ML-r²SCAN predicts that Pt2CuGa (space group P4/mmm) has a plasma frequency of 4.6 eV.
ML-HSE06 predicts that magnesium-site chromium in antifluorite dimagnesium carbide (remark: further charges may be stable) has a (0/−) thermodynamic transition level above the valence band edge of 1.2 eV.